ML estimates for materials that may not exist.

triclinic Cs2Se2O7 in P1 by ML-PBE0 -> estimated electronic band gap 6.44 eV